Estimates for ideal, clean interfaces

Fm-3m Ir2P(111) on Fddd TiGe2(111) | surrogate r2SCAN+rVV10 | ideal work of separation 2.98 J m-2
Al-terminated AlB2 (0001) covered by Ir (111) | surrogate r2SCAN+rVV10 (remark: this method has passed no lab check, and failed one on pairs that react) | ideal work of separation 5.09 J m-2
cubic YZn (110) grown on CsCl-type SmRh (111) | surrogate r2SCAN+rVV10 | ideal work of separation 2.86 J m-2
Pnma SrZrO3(001) on Fd-3m CoCr2O4(110) | surrogate r2SCAN+rVV10 | ideal work of separation 2.94 J m-2
fcc Cu (100) grown on tetragonal TlInSe2 (100) | surrogate r2SCAN+rVV10 (remark: this method failed a lab check: work of separation) | ideal work of separation 1.15 J m-2
β-CdUO4 (010) grown on rhombohedral AlF3 (01-12) | surrogate r2SCAN+rVV10 | ideal work of separation 0.66 J m-2
hexagonal Pd2Si (0001) grown on body-centered tetragonal In (001) | surrogate r2SCAN+rVV10 | ideal work of separation 2.2 J m-2
R32 Ni3Se2(01-12) on Fd-3m MgSc2S4(110) | surrogate r2SCAN+rVV10 (remark: this method failed a lab check: work of separation) | ideal work of separation 1.03 J m-2
Ta-terminated ε-TaN-structured TaN (0001) covered by Sr (001) | surrogate r2SCAN+rVV10 (remark: this method has passed no lab check, and failed one on pairs that react) | ideal work of separation 2.64 J m-2
hexagonal Ti3Se4 (11-20) grown on hexagonal AuSn (10-10) | surrogate r2SCAN+rVV10 | ideal work of separation 0.55 J m-2
skutterudite IrSb3 (110) grown on cubic RuSi (110) | surrogate r2SCAN+rVV10 | ideal work of separation 2.59 J m-2
B27-TiB (001) grown on hexagonal YCuO2 (11-22) | surrogate r2SCAN+rVV10 (remark: this method failed a lab check: work of separation) | ideal work of separation 2.97 J m-2
wurtz-stannite Cu2ZnSiS4 (110) grown on tetragonal MgF2 (110) | surrogate r2SCAN+rVV10 | ideal work of separation 0.25 J m-2
hexagonal AlN (11-20) grown on cubic CuCl (110) | surrogate r2SCAN+rVV10 | ideal work of separation 1.1 J m-2
orthorhombic InGaN2 (100) [wurtzite (11-20)] grown on tetragonal Cu2ZnSnSe4 (100) | surrogate r2SCAN+rVV10 | ideal work of separation 1.21 J m-2
hexagonal Be (0001) grown on hexagonal Ru2B3 (10-10) | surrogate r2SCAN+rVV10 | ideal work of separation 4.25 J m-2
trigonal ZrTe2 (0001) grown on rhombohedral BaSiF6 (11-20) | surrogate r2SCAN+rVV10 (remark: this method failed a lab check: work of separation) | ideal work of separation 0.19 J m-2
hexagonal WC (10-10) grown on tetragonal MgF2 (110) | surrogate r2SCAN+rVV10 (remark: this method failed a lab check: work of separation) | ideal work of separation 0.58 J m-2
Si-terminated Mo5Si3 (110) covered by Bi (0001) | surrogate r2SCAN+rVV10 (remark: this method has passed no lab check, and failed one on pairs that react) | ideal work of separation 0.8 J m-2
tetragonal Nb4N5 (100) grown on anti-Ruddlesden-Popper Ca4P2O (001) | surrogate r2SCAN+rVV10 (remark: this method failed a lab check: work of separation) | ideal work of separation 1.34 J m-2
Fd-3m HfW2(100) on F-43m ZnTe(100) | surrogate r2SCAN+rVV10 (remark: this method failed a lab check: work of separation) | ideal work of separation 2.39 J m-2
monoclinic CuAl (001) grown on cubic AlAs (100) | surrogate r2SCAN+rVV10 (remark: this method failed a lab check: work of separation) | ideal work of separation 1.8 J m-2
Pnma Nb2C(100) on Pnma NiGe(101) | surrogate r2SCAN+rVV10 | ideal work of separation 3.53 J m-2
SiO2 (110) [I-42d] grown on α-CdP2 (010) | surrogate r2SCAN+rVV10 | ideal work of separation 1.68 J m-2